SnCaO3 (No. 160) / ML-r²SCAN / elastic shear modulus 75 GPa
Na(110)/AlF3(01−12) (rhombohedral trifluoride type) / ML-r²SCAN+rVV10 (remark: this method failed a lab check) / work of interfacial separation per unit area 0.65 J m⁻²
LaIr5P2 (No. 71) / ML-r²SCAN / predicted energy band gap 0.00 eV
Sr2TeF2 (No. 139), substitutional antimony impurity at the tellurium site (Sb_Te), in the growth that favours it most / ML-r²SCAN with HSE06 band edges (remark: further charges may be stable) / ΔHf (EF = E_VBM + Eg/2) 0.45 eV
Ni2SrO5 (Pbca), La on Sr's site / an ML model of the study of a defect (r²SCAN, against HSE06's band edges) (remark: further charges may be stable) / defect formation enthalpy at mid-gap EF under the growth conditions most favourable to the defect 0.09 eV
Y(0001)/N-terminated Ta2N(−12−11) (ε-Fe2N type) / ML-r²SCAN+rVV10 (remark: this method failed a lab check) / work of interfacial separation per unit area 3.25 J m⁻²
KGaTi2O6 (C2/c), P on O's site / ML-HSE06 (remark: further charges may be stable) / (0/-) level relative to the valence band maximum 3.29 eV
Sc2Sr3In (No. 164) / ML-r²SCAN / predicted energy band gap 0.00 eV
ZnTa2O6 (No. 62), paired Zn-on-Ta and Ta-on-Zn antisites, charge: 0 / ML-r²SCAN / formation energy of a close antisite pair 1.46 eV
Ba3SrTiWO9 (P-1) / ML-HSE06 / static dielectric constant 32.4
Fm-3m Ar(111) on Immm Rb2PtS2(011) / ML-r²SCAN+rVV10 with HSE06 band edges / valence band offset Ev(Ar) − Ev(Rb2PtS2) -7.25 eV
AlGeO2(PO4) (No. 1) / ML-r²SCAN / bulk modulus B 31.7 GPa
Zr6C5As2 (No. 164), (0001) surface / ML-r²SCAN / work function 5.71 eV
single-layer Sb2Te3/ZrN(100) / ML-r²SCAN+rVV10 / Wad (unrelaxed) 1.27 J m⁻²
Sb on top of a-ZrO2 / ML-r²SCAN (remark: a learned potential made the glass; this method failed a lab check) / metal gate effective work function 4.52 eV
hexagonal YSi2(10-10) on top of cubic SrTiO3(100) / ML-r²SCAN+rVV10 (remark: this method failed a lab check) / interface separation energy 1.33 J m⁻²
Ba9Ca17MgO27 (No. 156) / ML-r²SCAN / ε_elec from r2SCAN 3.70
SmCr2Si2C (No. 139) / ML-PBEsol / bulk modulus B 177 GPa
Nb12NiO20 (No. 197) / ML-r²SCAN / predicted energy band gap 0.00 eV
Rh(Te) alloy at 600 K / ML-r²SCAN / ΔG_seg at grain boundaries -0.92 eV
CoW on top of a-ZrO2, with 4.5 interfacial O atoms per nm² / ML-r²SCAN (remark: a learned potential made the glass; this method failed a lab check) / metal gate effective work function 4.47 eV
Ta2SbO7 (P21), temperature: 300 / ML-r²SCAN / directionally averaged lattice thermal conductivity κl at room temperature for a monoisotopic composition (Peierls–Boltzmann equation, r2SCAN) 2.92 W m⁻¹ K⁻¹
Mn3B (No. 63), vacancy-mediated boron self-diffusion, path: the easiest / ML-r²SCAN on a learned potential's paths / E_mig 1.54 eV
Na3CdCr2S6 (C2/m) / ML-HSE06 / predicted energy band gap 0.00 eV
HgxZn1−xSe (x = 0.1875)–Al0.5Ga0.5As0.5P0.5 heterointerface, coherently strained to (001)-oriented InP / ML-HSE06 + SOC (remark: this method failed a lab check) / valence band offset Ev(Hg0.1875Zn0.8125Se) − Ev(Al0.5Ga0.5As0.5P0.5) -0.39 eV
cubic CaF2(110)/rhombohedral KBrO3(11-20) / ML-r²SCAN+rVV10 with HSE06 band edges / valence band offset Ev(CaF2) − Ev(KBrO3) -2.05 eV
CoAl(110)/HfSiO4(101) (zircon type) / ML-r²SCAN+rVV10 (remark: this method failed a lab check) / work of interfacial separation per unit area 1.36 J m⁻²
Zr3Nb2Al3SbO18 (No. 5) / ML-r²SCAN / bulk modulus B 212 GPa
SiO2(001) (I-42d)/tetragonal ZnP2(001) / ML-r²SCAN+rVV10 with HSE06 band edges / valence band offset Ev(SiO2) − Ev(ZnP2) -3.43 eV
Na3Li5F8 (R-3m), (0001) surface / ML-r²SCAN / surface energy γ 0.56 J m⁻²
TiN(001) on CaZrO3(001) (orthorhombic perovskite structure) / ML-r²SCAN+rVV10 with HSE06 band edges / n-SBH 1.17 eV
Mg2Zn3NiGe3 (Pc) / ML-r²SCAN / elastic shear modulus 32.6 GPa